compound, symmetry, theory, hole effective mass mp* [m₀]
Sr3MnCl8, R-3m, ML-r2SCAN+U+rVV10, 3.4
W3Al2N6, No. 193, ML-DFT (r2SCAN), 0.49
PbHgBrF2, No. 99, ML-DFT (r2SCAN), 1.26
PaOSBr, No. 160, ML-r2SCAN+rVV10, 1.32
Zn2AuSbO6, I212121, ML-r2SCAN+rVV10, 3.4
MoIn3F6, No. 225, ML-r2SCAN+U, 2.74
WYBa2O5, No. 9, ML-r2SCAN+U, 5.2
O33H24Sb4, No. 1, ML-r2SCAN+rVV10, 31.2
K2FrBr3, No. 164, ML-r2SCAN+rVV10, 3.4
Ag2Sn(C2O4)2, P2, ML-DFT (r2SCAN), 2.50
K2CdI4, P21/m, ML-r2SCAN+U+rVV10, 1.28
MgCs3F5, No. 140, ML-DFT (r2SCAN), 3.6